Surrogate-model predictions

P63/mcm Zr5Si3(10-10) on Pm-3m NiAl(110) was studied in ML-predicted r²SCAN+rVV10, where its work of separation (WoS) equals 3.49 J m-2.
zinc-blende AlSb (100) grown on cubic ScPtSb (100) was studied in ML-predicted r²SCAN+rVV10, where its work of separation (WoS) equals 2.01 J m-2.
MAX-phase Zr<sub>2</sub>InN (0001) grown on trigonal Ag<sub>2</sub>F (01-11) was studied in ML-predicted r²SCAN+rVV10, where its work of separation (WoS) equals 3.66 J m-2.
chalcopyrite AgAlTe<sub>2</sub> (101) grown on tetragonal CaO<sub>2</sub> (001) was studied in ML-predicted r²SCAN+rVV10, where its work of separation (WoS) equals 0.38 J m-2.
rhombohedral Ni<sub>3</sub>C (01-12) grown on hexagonal YCu<sub>5</sub> (0001) was studied in ML-predicted r²SCAN+rVV10, where its work of separation (WoS) equals 4.28 J m-2.
cubic Ti<sub>2</sub>C (111) grown on cubic LaCd (111) was studied in ML-predicted r²SCAN+rVV10, where its work of separation (WoS) equals 2.52 J m-2.
P63/mmc Ti2AlC(0001) on P42/mnm MnO2(101) was studied in ML-predicted r²SCAN+rVV10 (remark: this method failed a lab check: work of separation), where its work of separation (WoS) equals 6.13 J m-2.
Within ML-predicted r²SCAN+rVV10, TaN (10-10) [P-62m] grown on cubic CsCl (110) (remark: this method failed a lab check: work of separation) is found to have a work of separation (WoS) of 0.93 J m-2.
hexagonal Nb3Se4(10-10) on cubic Tl2PtCl6(100) was studied in ML-predicted r²SCAN+rVV10 (remark: this method failed a lab check: work of separation), where its work of separation (WoS) equals 0.89 J m-2.
tetragonal Sn (101) grown on orthorhombic FeAl<sub>6</sub> (100) was studied in ML-predicted r²SCAN+rVV10, where its work of separation (WoS) equals 1.39 J m-2.
fcc Al (100) grown on hexagonal NbSi<sub>2</sub> (0001) was studied in ML-predicted r²SCAN+rVV10, where its work of separation (WoS) equals 2.81 J m-2.
Within ML-predicted r²SCAN+rVV10, cubic TiN (100) grown on cubic YZn (110) is found to have a work of separation (WoS) of 2.01 J m-2.